Machine-learning estimates, not calculations

## film of hexagonal Pr(0001) on tetragonal Ti$_{4}$O$_{5}$(101)
surrogate r2SCAN+rVV10 results
ideal work of separation (W$_{sep}$): 2.9 J/m^2

## film of hexagonal CdS(11$\bar{2}$0) on marcasite-type OsSb$_{2}$(010)
surrogate r2SCAN+rVV10 results
ideal work of separation (W$_{sep}$): 0.6 J/m^2

## film of orthorhombic Ti$_{3}$B$_{4}$(001) on tetragonal ScVO$_{4}$(101)
surrogate r2SCAN+rVV10 results
remark: this method failed a lab check: work of separation
ideal work of separation (W$_{sep}$): 2.3 J/m^2

## film of WC-type MoP(10$\bar{1}$1) on tetragonal Hf$_{2}$Ge(101)
surrogate r2SCAN+rVV10 results
ideal work of separation (W$_{sep}$): 3.8 J/m^2